| formula | symmetry | case | functional | remark | result |
|---|---|---|---|---|---|
| amorphous tellurium zirconium zinc silicon oxide (Te0.42Zr0.38Zn0.14Si0.06O1.86) | - | - | ML-r2SCAN with HSE06's shift | a learned potential made the glass; this method failed a lab check | estimated optical gap E_opt from Tauc extrapolation 3.96 eV |
| Y3As2O(01-11) surface | P-3m1 | - | ML-r2SCAN+rVV10 | - | electron work function 3.03 eV |
| Ca6PtP2 | P-62m | - | ML-r2SCAN+rVV10 | - | estimated band-gap energy 0.00 eV |
| Dy contact on β-Ga2O3(-201) | - | - | ML-r2SCAN | - | interface energy E_int -6.97 J m⁻² |
| ScRu2(010) surface | Cmcm | - | ML-r2SCAN+rVV10 | - | electron work function 3.60 eV |
| crystalline Ru3Pt on amorphous Al2O3 | - | - | ML-r2SCAN | a learned potential made the glass; this method failed a lab check | effective metal work function 5.09 eV |
| amorphous Ge-Sb (43 at.% Sb, balance Ge) | - | - | ML-r2SCAN+D3 | a learned potential made the glass | per-atom formation energy -0.02 eV per atom |
| Si15C17 | Pm | (001) surface, from the bulk band edges | ML-r2SCAN | - | valence band maximum below the vacuum level 5.44 eV |
| La3HfPd12(101) surface | P4/mmm | - | ML-r2SCAN | - | γ_surf 1.46 J m⁻² |
| SrPtWO6 | P312 | - | ML-r2SCAN | without LO-TO splitting | maximum zone-center phonon frequency (no LO-TO splitting) 766 cm-1 |
| C28H40B2N8Ni | P-1 | - | ML-r2SCAN+rVV10 | - | formation enthalpy -0.08 eV per atom |
| Mn3Al on top of amorphous Al2O3 | - | - | ML-r2SCAN | a learned potential made the glass | unrelaxed W_sep 1.63 J m⁻² |